Surrogate-model predictions

| compound | symmetry | system | method | result |
|---|---|---|---|---|
| 3C-SiC | - | Cd on Si's site next to interstitial Cr | estimated HSE06 | energy gain upon Cd_Si(-1) + Cr_i(+2) → Cd_Si–Cr_i(+1) 2.62 eV |
| monoclinic HfO2 | P21/c | Te on O's site next to interstitial Li | ML-predicted HSE06 | binding energy (positive if they attract) (Te_O(+2) + Li_i(+1) → Te_O–Li_i(+3)) -0.02 eV |
| monoclinic Ga2O3 | - | nearest-neighbour configuration of substitutional Sb on the Ga site and a vacancy on the O sublattice | ML-HSE06 | neutral complex dissociation energy 1.06 eV |